Formula	Space group	System	Method	Result
Be2Ge2N3P	C2	-	ML-r²SCAN	mean lattice thermal conductivity with one isotope of each element at 300 K by the Boltzmann equation in r2SCAN 81 W/(m K)
strontium aluminum vanadium oxide (Sr4AlVO8)	Pc	temperature: 300	ML-r²SCAN	mean lattice thermal conductivity with one isotope of each element at 300 K by the Boltzmann equation in r2SCAN 1.19 W/(m K)
Mo2O(PO4)2	Pnma	T/K = 300	ML-r²SCAN+U	isotopically pure lattice thermal conductivity 3.2 W/(m K)
K4La3PuO8	R-3m	at 300 K	ML-r²SCAN	isotopically pure lattice thermal conductivity 3.3 W/(m K)